Estimates for ideal, clean interfaces

compound; functional; remark; work of separation [J/m²]
BeO(11-20) grown on SnNb2O6(100); ML-r²SCAN+rVV10; -; 0.21
Nb(110) grown on Ta3N5(110); ML-r²SCAN+rVV10; this method failed a lab check: work of separation; 3.2
InTe(111) grown on NbAu2(11-20); ML-r²SCAN+rVV10; -; 1.79
Ni3Se2(11-20) grown on LiTl(110); ML-r²SCAN+rVV10; -; 2.08
NiSi(001) grown on Ac(100); ML-r²SCAN+rVV10; -; 2.85
Pt(111)–Zr-terminated CaZrO3(010) interface; ML-r²SCAN+rVV10; this method failed a lab check: a work of adhesion's change between two substrates; 1.49
TmAu(110) grown on Nb5N6(0001); ML-r²SCAN+rVV10; -; 2.3
Ni2Si(101) grown on IrGe(101); ML-r²SCAN+rVV10; -; 4.05